formula & symmetry & case & theory & remark & result \\
\hline
Cu$_{2}$RbS$_{4}$Ta & C2 & - & ML-r²SCAN & - & bulk modulus 20.7 GPa \\
AsHf$_{3}$Mn$_{8}$ & P3m1 & - & ML-r²SCAN & - & plasma frequency 1.11 eV \\
BWO4 & Cmmm & (100) surface & ML-r²SCAN+U & - & ionization potential 6.19 eV \\
Zn$_{x}$Cd$_{1-x}$Se (x = 0.375)/In$_{x}$Ga$_{1-x}$P (x = 0.9375), (001) orientation, at the in-plane lattice constant of In$_{0.375}$Al$_{0.625}$As & - & - & ML-HSE06+SOC & this method failed a lab check & hole barrier from the first layer into the second -0.32 eV \\
a-Fe–Ta–Ni (77 at.% Fe, 16 at.% Ta and 7 at.% Ni) & - & - & ML-r²SCAN & a learned potential made the glass & density 9.89 g/cm³ \\
TaN(100)/ML PdS$_{2}$ contact & - & - & ML-r²SCAN+rVV10 & - & unrelaxed work of separation 3.94 J/m² \\
largely disordered Zn$_{3}$Pt gate electrode on a-Al$_{2}$O$_{3}$, with 7 interfacial O atoms per nm² & - & - & ML-r²SCAN & a learned potential made the glass; this method failed a lab check & effective work function 5.14 eV \\
crystalline Ni3W on amorphous HfO2 & - & - & ML-r²SCAN & a learned potential made the glass & unrelaxed work of separation 2.40 J/m² \\
Nb(100)/ML antimonene contact & - & - & ML-r²SCAN+rVV10 with HSE06 band edges & this method failed a lab check & electron barrier 1.17 eV \\
C & P63/mmc & dilute Mn solute & ML-r²SCAN+rVV10 & - & heat of solution from its element 5.04 eV \\
Ca$_{3}$Pt$_{2}$Si$_{3}$ & Cmcm & (0 1 0) surface plane & an ML model of the study of adsorption in HSE06+D4 (starting from r²SCAN's structures) & - & adsorption energy of CO by HSE06+D4 -1.27 eV \\
largely disordered SrRe gate electrode on a-Al$_{2}$O$_{3}$, with 7 interfacial O atoms per nm² & - & - & ML-r²SCAN & a learned potential made the glass; this method failed a lab check & effective work function 3.07 eV \\
silver tantalate (AgTaO$_{3}$) & Pmc2$_{1}$ & (0 1 0) surface plane & ML-r²SCAN & - & surface energy 0.94 J/m² \\
Ag$_{5}$Cd$_{5}$Zn & Pbcn & (1 0 0) surface plane & ML-r²SCAN & - & surface energy 0.74 J/m² \\
F$_{20}$O$_{21}$Sn$_{2}$V$_{12}$Y$_{6}$ & C2/m & - & ML-r²SCAN & - & predicted band gap 0.39 eV \\
NaN$_{3}$(01$\bar{1}$2) on an AlInN$_{2}$(100) [wurtzite (11-20)] substrate & - & - & ML-r²SCAN+rVV10 with HSE06 band edges & - & valence offset (film less substrate) -1.49 eV \\
Rh(111)/ML WSi$_{2}$N$_{4}$ contact & - & - & ML-r²SCAN+rVV10 & - & unrelaxed work of separation 0.54 J/m² \\
O$_{20}$SnTh$_{9}$ & C2/m & - & ML-r²SCAN & - & bulk modulus 179 GPa \\
As$_{4}$Cl$_{4}$MgV & P$\bar{3}$m1 & temperature: 300 & ML-r²SCAN+rVV10 & - & mean lattice thermal conductivity with one isotope of each element at 300 K by the Boltzmann equation in r2SCAN 7.0 W/(m K) \\
Nb(111) contact on MgO(100) & - & - & ML-r²SCAN+rVV10 with HSE06 band edges & this method failed a lab check & electron barrier 2.28 eV \\
LaSi on α-Ga2O3(0001) & - & - & ML-r²SCAN with HSE06 band edges & this method failed a lab check & electron barrier -0.01 eV \\
a-Si$_{0.52}$Y$_{0.29}$La$_{0.19}$O$_{1.76}$ & - & - & ML-r²SCAN & a learned potential made the glass & formation energy -3.36 eV/atom \\
InP/In$_{0.4375}$Al$_{0.5625}$As$_{0.375}$P$_{0.625}$, (001) orientation, at the in-plane lattice constant of GaAs & - & - & ML-HSE06+SOC & this method failed a lab check & electron barrier from the first layer into the second 0.37 eV \\
C$_{4}$HfMo$_{3}$ & R$\bar{3}$m & (0001) surface plane & ML-r²SCAN & - & surface energy 3.39 J/m² \\
Cu$_{3}$S$_{8}$Sn$_{3}$ & R$\bar{3}$m & - & ML-r²SCAN+rVV10 & - & energy of formation -0.43 eV per atom \\
BiGe$_{8}$O$_{24}$Sr$_{6}$ & C2 & - & ML-HSE06 & - & predicted band gap 1.55 eV \\
Be$_{2}$GeO$_{7}$Y$_{2}$ & P$\bar{4}$2$_{1}$m & - & ML-r²SCAN & - & hole mass 5.3 m_e \\
Tl2PO3 & Pbca & (001) surface, from the bulk band edges & ML-r²SCAN & - & ionization potential 5.37 eV \\
non-crystalline YSrBaO$_{x}$ (Y:Sr:Ba = 58:27:15) & - & - & ML-r²SCAN with HSE06's shift & a learned potential made the glass; this method failed a lab check & predicted Tauc gap 4.56 eV \\
AlAsCa & P6$_{3}$/mmc & (10$\bar{1}$2) surface plane & ML-r²SCAN & - & surface energy 0.61 J/m² \\
H14C10Se2N7 & P21/c & - & ML-HSE06 & - & predicted band gap 3.37 eV \\
O$_{5}$Pr$_{2}$Ti & Pnma & at T = 300 K & ML-r²SCAN & - & isotopically pure lattice thermal conductivity 4.8 W/(m K) \\